Task: estimate the ML-r2SCAN meta-GGA result for RhAgF7 (space group Ccc2) (temp. 300 K).
Answer: volumetric specific heat at constant volume 2.43 MJ/(m³ K)

Q: What does ML-r2SCAN+rVV10 shifted to the HSE06 gap give for Cs2MgP2O6 (space group R-3m)?
A: The estimated optical absorption onset relative to Eg is 0.475 eV.

Q: What does ML-r2SCAN meta-GGA give for Ca2Hf2NiP4Rh (space group P3)?
A: The single-crystal elastic constant C33 is 133 GPa.

Task: estimate the ML-r2SCAN+SOC result for Ba5As2O2 (space group Ima2).
Answer: valence-band spin-splitting strength αv 0.1766 eV Å